- a-Ga11Si7Pb43S39: ML-r2SCAN+rVV10 (remark: a learned potential made the glass) modulus of elasticity 27.4 GPa
- Ta69Ni19Mg12 metallic glass: ML-r2SCAN meta-GGA (remark: a learned potential made the glass; the modulus is about 15% above a fully relaxed glass's) modulus of elasticity 120 GPa
- In35Ag65 metallic glass: ML-r2SCAN+rVV10 (remark: a learned potential made the glass) modulus of elasticity 55 GPa
- amorphous Ge36S30Zn29In5 oxide: ML-r2SCAN+rVV10 (remark: a learned potential made the glass) modulus of elasticity 55 GPa
- W71B29 metallic glass: ML-r2SCAN meta-GGA (remark: a learned potential made the glass; the modulus is about 15% above a fully relaxed glass's) modulus of elasticity 279 GPa
- a-Sb15Se45Ga40: ML-r2SCAN+rVV10 (remark: a learned potential made the glass) modulus of elasticity 40.9 GPa
- amorphous 54MgO–46SnO2 (mol%): ML-r2SCAN+rVV10 (remark: a learned potential made the glass) modulus of elasticity 132 GPa
- amorphous Si54B28Al13Na5 oxide: ML-r2SCAN+rVV10 (remark: a learned potential made the glass) modulus of elasticity 52.9 GPa
- a-Si0.61Y0.17Al0.16Ba0.06O0.762N0.676: ML-r2SCAN+rVV10 (remark: a learned potential made the glass) modulus of elasticity 132 GPa
- amorphous 52.7Y2O3–20Al2O3–9.1Ga2O3–18.2SnO2 (mol%): ML-r2SCAN+rVV10 (remark: a learned potential made the glass) modulus of elasticity 119 GPa
- amorphous 63SiO2–24La2O3–13B2O3 (mol%): ML-r2SCAN+rVV10 (remark: a learned potential made the glass) modulus of elasticity 67 GPa
- a-As12Se78B10: ML-r2SCAN+rVV10 (remark: a learned potential made the glass) modulus of elasticity 13.8 GPa
- amorphous Zn54Sr46 oxynitride with 32% N: ML-r2SCAN+rVV10 (remark: a learned potential made the glass) modulus of elasticity 65 GPa
- amorphous 47.1Bi2O3–39.7SiO2–13.2BaO (mol%): ML-r2SCAN+rVV10 (remark: a learned potential made the glass) modulus of elasticity 47.6 GPa
- amorphous Ge16As15Se45S24: ML-r2SCAN+rVV10 (remark: a learned potential made the glass) modulus of elasticity 13.5 GPa
- a-Si26C39H21N14 (density 2.408 g/cm³): ML-r2SCAN+rVV10 (remark: a learned potential made the glass) modulus of elasticity 184 GPa